Learned estimates of DFT results for materials that may not exist (not first-principles results).

ML-r2SCAN+rVV10 with HSE06 band edges run on Bi(HSO3)(SO3) [Cc, #9], vanadium replacing bismuth (remark: further charges may be stable) finished: (0/-) CTL above the VBM = 3.3 eV
ML-r2SCAN with HSE06 band edges run on C18H21N [P-1, #2], carbon self-interstitial (remark: further charges may be stable) finished: (+/0) CTL above the VBM = 1.3 eV
ML-r2SCAN+rVV10 run on ordered AgSb0.5As0.5Bi [P2_1, #4] finished: predicted Eg = 0.0 eV
ML-r2SCAN run on InKS2 [I4_1md, #109] finished: optical permittivity ε_opt = 4.1
ML-r2SCAN run on RhZr on amorphous HfO2 (remark: a learned potential made the glass) finished: unrelaxed work of separation = 3.2 J/m²
an ML model of a dielectric-dependent hybrid + spin-orbit coupling run on KTaO3–SrZrxHf1−xO3 (x = 0.75) heterointerface, coherently strained to (001)-oriented SrHfO3 (remark: this method failed a lab check) finished: conduction band offset (SrZr0.75Hf0.25O3 relative to KTaO3) = 2.0 eV
ML-G0W0 with spin-orbit coupling run on ordered Mg0.25Hg0.75Ni2O3 [Immm, #71] finished: predicted Eg = 1.2 eV
ML-r2SCAN+U on a learned potential's paths run on SrTi2O4 [Cmcm, #63], vacancy-mediated strontium self-diffusion, ion charge: 2, path: the easiest finished: Em = 1.9 eV